Surrogate-model predictions

estimated r2SCAN predicts that diffusion of the La(Al)-V(Al) complex in zinc-blende AlAs (triply negative) has a migration barrier of 2.3 eV.
ML-predicted r2SCAN gives diffusion of the P(Al)-V(Al) complex in wurtzite AlN (singly negative) a migration barrier of 3.6 eV.
ML-HSE06 gives Hf migration by the vacancy mechanism in GaSb (space group F-43m) (zinc-blende, on Ga's site, paired with a vacancy of Ga, charge +2) a migration barrier of 1.9 eV.
ML-predicted r2SCAN gives migration of the chlorine interstitial in bixbyite Y₂O₃ (singly positive) a migration barrier of 1.66 eV.